Estimates from a network trained on simulations for real and hypothetical materials (not calculations):

65.3SnO2-29.5WO3-5.3Ga2O3 glass (mol%)
functional: ML-r²SCAN with HSE06's shift
remark: a learned potential made the glass; this method failed a lab check
predicted Tauc bandgap E_g: 3.53 eV

73.4SiO2-15.8Na2O-10.8Li2O glass (mol%)
functional: ML-r²SCAN with HSE06's shift
remark: a learned potential made the glass; this method failed a lab check
predicted Tauc bandgap E_g: 5.96 eV

amorphous Si79La21 oxide
functional: ML-r²SCAN with HSE06's shift
remark: a learned potential made the glass; this method failed a lab check
predicted Tauc bandgap E_g: 6.58 eV

amorphous Si71Cu29 oxide
functional: ML-r²SCAN with HSE06's shift
remark: a learned potential made the glass; this method failed a lab check
predicted Tauc bandgap E_g: 4.64 eV

amorphous Hf48La40Si12 oxide
functional: ML-r²SCAN with HSE06's shift
remark: a learned potential made the glass; this method failed a lab check
predicted Tauc bandgap E_g: 5.61 eV

amorphous Ag25As40Ga35
functional: ML-r²SCAN with HSE06's shift
remark: a learned potential made the glass; this method failed a lab check
predicted Tauc bandgap E_g: 0.72 eV

67.5HfO2-20.5B2O3-11.9P2O5 glass (mol%)
functional: ML-r²SCAN with HSE06's shift
remark: a learned potential made the glass; this method failed a lab check
predicted Tauc bandgap E_g: 6.00 eV

B0.78P0.12La0.1O1.005N0.41 glass
functional: ML-r²SCAN with HSE06's shift
remark: a learned potential made the glass; this method failed a lab check
predicted Tauc bandgap E_g: 5.30 eV

amorphous Hf71La23Si6 oxynitride with 43% N
functional: ML-r²SCAN with HSE06's shift
remark: a learned potential made the glass; this method failed a lab check
predicted Tauc bandgap E_g: 3.42 eV

amorphous Al43Hf33La24 oxide
functional: ML-r²SCAN with HSE06's shift
remark: a learned potential made the glass; this method failed a lab check
predicted Tauc bandgap E_g: 5.79 eV

amorphous Sc65B35 oxide
functional: ML-r²SCAN with HSE06's shift
remark: a learned potential made the glass; this method failed a lab check
predicted Tauc bandgap E_g: 5.75 eV

Al0.66Si0.2P0.14O0.852N0.592 glass
functional: ML-r²SCAN with HSE06's shift
remark: a learned potential made the glass; this method failed a lab check
predicted Tauc bandgap E_g: 5.02 eV

amorphous Hf52La44Ta4 oxide
functional: ML-r²SCAN with HSE06's shift
remark: a learned potential made the glass; this method failed a lab check
predicted Tauc bandgap E_g: 5.34 eV

54.5Al2O3-24.1Lu2O3-21.4SiO2 glass (mol%)
functional: ML-r²SCAN with HSE06's shift
remark: a learned potential made the glass; this method failed a lab check
predicted Tauc bandgap E_g: 5.76 eV

65.5SnO2-17Ga2O3-17.5HfO2 glass (mol%)
functional: ML-r²SCAN with HSE06's shift
remark: a learned potential made the glass; this method failed a lab check
predicted Tauc bandgap E_g: 2.87 eV

Ge20Sb26Te26Se28 glass
functional: ML-r²SCAN with HSE06's shift
remark: a learned potential made the glass; this method failed a lab check
predicted Tauc bandgap E_g: 0.74 eV